A fitted model's guesses for possibly hypothetical materials.

TiN (100)/GaSe monolayer
functional: ML-r2SCAN+rVV10 with HSE06 band edges
remark: this method failed a lab check
Φ_Bn: 0.26 eV

PtTe/MoS2 monolayer
functional: ML-r2SCAN+rVV10 with HSE06 band edges
remark: this method failed a lab check
Φ_Bn: 0.74 eV

TiC (100)/ZrS2 monolayer
functional: ML-r2SCAN+rVV10 with HSE06 band edges
remark: this method failed a lab check
Φ_Bn: 0.30 eV

monolayer MoSSe (S side down) on HfSiS
functional: ML-r2SCAN+rVV10 with HSE06 band edges
remark: this method failed a lab check
Φ_Bn: 0.48 eV

CuZn (110)/PtSe2 monolayer
functional: ML-r2SCAN+rVV10 with HSE06 band edges
remark: this method failed a lab check
Φ_Bn: 0.89 eV

monolayer WSSe (S side down) on TiTe2
functional: ML-r2SCAN+rVV10 with HSE06 band edges
remark: this method failed a lab check
Φ_Bn: 0.96 eV

monolayer Bi2Se3 on Sb(0001)
functional: ML-r2SCAN+rVV10 with HSE06 band edges
remark: this method failed a lab check
Φ_Bn: -0.72 eV

PtTe/MoSe2 monolayer
functional: ML-r2SCAN+rVV10 with HSE06 band edges
remark: this method failed a lab check
Φ_Bn: 1.01 eV